Surrogate-model predictions (not first-principles results):

We ran ML-r2SCAN+rVV10 on cubic ordered CdTe$_{0.25}$Se$_{0.75}$ (P$\bar{4}$3m, No. 215) and found that its m$_{h}$* is 0.7 m_e.
We ran ML-r2SCAN+rVV10 on triclinic LiCuS$_{6}$ (P$\bar{1}$, No. 2) and found that its m$_{h}$* is 1.3 m_e.